Predictions of a model fitted to DFT for materials that may not exist

LaTiZn4 (F-43m, No. 216) by ML-r2SCAN → bulk modulus B_0 82 GPa
Cr3Ag2 (P4/m) by ML-r2SCAN → bulk modulus B_0 98 GPa